| compound | symmetry | system | theory | remark | result |
|---|---|---|---|---|---|
| monoclinic AuInHfO5 (gold indium hafnium oxide) | P21 | (11-1) facet | ML-r2SCAN | - | IP 6.65 eV |
| tetragonal Nb4Si3Ge3Te2 | P4mm | - | ML-HSE06 | - | predicted bandgap energy 0.00 eV |
| orthorhombic CdGa2Si2Sb8 | Pnma | - | ML-HSE06 | - | predicted bandgap energy 0.76 eV |
| W2SeS3 | Pm | Ta on W's site | ML-DD-RSH-CAM | further charges may be stable | (0/-) defect level above the top of the valence band 0.07 eV |
| monoclinic SrNi3P2 (strontium nickel phosphide) | C2/m | - | ML-r2SCAN | - | plasma frequency 2.96 eV |
| triclinic Na2Sc2Cd2B6Se6S | P-1 | - | ML-HSE06 | - | predicted bandgap energy 1.29 eV |
| RbZnP | P63/mmc | Zn migration by the vacancy mechanism, charge: 3, path: the easiest | ML-HSE06 on a learned potential's paths | - | migration energy 1.41 eV |
| La3ScO6 | R-3 | interstitial H | ML-HSE06 | further charges may be stable | (+/0) defect level above the top of the valence band 3.71 eV |
| monoclinic NdNbC2 (neodymium niobium carbide) | P2/m | (001) facet | ML-r2SCAN | - | γ_surf 1.37 J/m2 |
| Na6PdS4 | P63mc | (11-20) surface | ML-r2SCAN | - | γ_surf 0.40 J/m2 |
| Nb2N | P-31m | (0001) surface | ML-r2SCAN | - | γ_surf 2.91 J/m2 |
| monoclinic Bi2Ge2O7 | C2/m | phosphorus atom occupying a germanium lattice site, in the growth regime where the defect forms most readily | ML-r2SCAN with HSE06 band edges | further charges may be stable | midgap formation energy -0.12 eV |
| tetragonal V-Co-Rh-Ga compound VCoRhGa | I-4m2 | - | ML-r2SCAN | - | heat of formation -0.41 eV atom⁻¹ |
| Be2SnSiAs4 | I-4 | Al on Be's site | ML-r2SCAN with HSE06 band edges | further charges may be stable | (+/0) defect level above the top of the valence band 1.31 eV |
| monoclinic GeRh6Ni2 | C2/m | - | ML-r2SCAN | - | predicted bandgap energy 0.00 eV |
| Cu (111)/YF3 (010) interface | - | - | ML-r2SCAN+rVV10 with HSE06 band edges | - | φ_Bn 3.97 eV |